Machine-learning estimates, not calculations

Formula & Symmetry & Case & Method & Remark & Result \\
\hline
c-BN & - & complex of barium substituting for boron and carbon on the boron site & ML-estimated HSE06 & - & energy gain upon Ba_B(-1) + C_B(+1) → Ba_B–C_B(0) 1.44 eV \\
rhombohedral LaAlO3 & R-3c & nearest-neighbor pair of Hf at an Al site and a Ca_La substitution & ML-predicted HSE06 & shallow levels aren't counted & transition level above valence band (+1/0) 0.12 eV \\
monoclinic ZrO2 & P21/c & F replacing an O atom paired with Se substituting for O & surrogate HSE06 & - & energy released by the reaction F_O(0) + Se_O(-1) → F_O–Se_O(-1) 0.44 eV \\
germanium & - & Li_i-N_i complex & ML-HSE06 & shallow levels aren't counted & ε(+1/0) − E_V 0.08 eV \\
wurtzite AlN & - & Fe_i interstitial beside a Mg_Al substitution & ML-predicted HSE06 & shallow levels aren't counted & +1/0 level relative to the VBM 1.83 eV \\
Si2N2O & - & Mn_i carrying total charge +2, orthorhombic & surrogate HSE06 & - & long-range migration barrier 0.39 eV \\
monoclinic HfO2 & P21/c & complex of a single O interstitial and P on the O sublattice at nearest-neighbour separation & ML-HSE06 & shallow levels aren't counted & E_C − ε(+5/+3) 4.25 eV \\
bixbyite Y2O3 & - & C occupying one O site paired with one N atom in an interstitial position at nearest-neighbour distance & surrogate HSE06 & shallow levels aren't counted & ε(+7/+5) referenced to the valence band edge 0.25 eV \\
SiGe, ordered as zinc blende (the real alloy is random) & - & Co at a site normally held by Ge next to a single In atom replacing Si & ML-estimated HSE06 & shallow levels aren't counted & 0/-1 ionization level above the VBM 0.54 eV \\
α-Al2O3 & - & interstitially diffusing Ni [+1] & ML-r2SCAN & - & long-range migration barrier 2.07 eV \\
β-Ga2O3 & - & interstitial H next to interstitial Na & ML-HSE06 & - & binding energy, neutral complex from neutral partners 0.01 eV \\
alpha-quartz SiO2 & - & Cu at an interstitial site immediately neighbouring N at an interstitial site & ML-estimated HSE06 & - & binding energy in the neutral charge state 4.63 eV \\
cuprite Cu2O & - & mobile interstitial P with charge +5 & surrogate r2SCAN & - & long-range migration barrier 1.56 eV \\
ZnTe & F-43m & migration of interstitial Au, zinc-blende, charge +1 & ML-HSE06 & - & energy barrier for diffusion (excluding formation) 0.38 eV \\
wurtzite GaN & - & S at a site normally held by N and the Cl-on-N substitution side by side & estimated HSE06 & shallow levels aren't counted & ε(+3/+1) referenced to the valence band edge 2.62 eV \\
W & - & Cl on W moving with a neighbouring V_W, bcc & ML-estimated r2SCAN & - & migration energy 1.86 eV \\